Approximate values from a learned model for materials that may not exist (not first-principles results):

Formula; Symmetry; Case; Functional; Result
double perovskite La₂MgZrO₆; -; -; ML-r2SCAN + SOC; conduction spin splitting 0.0 meV
hexagonal U₄CuSn₂Au; P6̄m2; -; ML-r2SCAN; magnon bandwidth 177 meV
hexagonal ScB₂ (101̄1) deposited on TiO₂ (100) [P4₂/mnm]; -; -; ML-r2SCAN+rVV10; shortest distance across 1.42 Å
orthorhombic Y₄Mo₃Pd; Pmm2; -; ML-r2SCAN; interband ε2 (2 eV) 21.8
LaMnVO6; P-31c; -; ML-r2SCAN and HSE06; total infrared intensity 13114 km/mol
trigonal Y₄₀Pt₅Se₁₅S₁₂O₈; P3̄m1; -; ML-r2SCAN+rVV10; interband ε2 (0.75 eV) 35.3
hexagonal Mg₂HgSe₃; P6₃; at 300 K; ML-r2SCAN+rVV10; lattice thermal conductivity 1.17 W/(m K)
rhombohedral Ni₃B₇O₁₃Cl; R3c; -; ML-r2SCAN+U shifted to the HSE06 gap; refractive index at long wavelengths 1.75
hexagonal BaHCl; P6₃/m; -; ML-r2SCAN + SOC; valence spin splitting coefficient α 0.0000 eV Å
TiZn13Fe; Pm-3; -; ML-r2SCAN; size of the spin polarisation at Fermi level 1.6 %
hexagonal ZrP; P6₃/mmc; -; ML-r2SCAN; colour CIELAB (L*) 75.8
SiO₂ (100) [P4₁2₁2] deposited on rhombohedral KHoS₂ (101̄4); -; -; ML-r2SCAN+rVV10; interface dipole 2.27 eV
tetragonal LaMgAgGa₂; I4̄m2; -; ML-r2SCAN; unscreened plasma energy of free electrons 4.79 eV
orthorhombic CaMg₂CoF₈; Cmmm; -; ML-r2SCAN+U; minimum lattice thermal conductivity 1.39 W/(m K)
tetragonal Y₃TiZn₈Pd₆Au₂; P4̄m2; -; ML-r2SCAN; interband ε2 (0.75 eV) 63
hexagonal MgGe₂; P6₃/mmc; -; ML-r2SCAN; highest plasma frequency 5.20 eV
hexagonal Pd₂Si (101̄0) deposited on hexagonal Li₃As (101̄1); -; -; ML-r2SCAN+rVV10; shortest distance across 2.40 Å
rhombohedral CrSb₃(PO₄)₆; R3; -; ML-r2SCAN+U and HSE06; largest clamped film e31f 0.092 C/m²
tetragonal Mg₂Ag₅Sn; I4/mmm; -; ML-r2SCAN; volume 18.3 Å³ per atom
orthorhombic Pt₃Zn₅; Cmmm; -; ML-r2SCAN; interband ε2 (1.25 eV) 22.7
Cu2CSe3; Cmc21; -; ML-r2SCAN; Young's modulus 74 GPa
cubic Zn₂PtS₄; Fd3̄m; -; ML-r2SCAN; vibrational free energy (100 K) 36.5 meV/atom
tetragonal SrCa₂MoO₆; I4₁/amd; -; ML-r2SCAN shifted to the HSE06 gap; onset of direct absorption at 1 per μm 4.00 eV
tetragonal LaRuBN; P4/nmm; -; ML-r2SCAN; longitudinal sound speed 5.78 km/s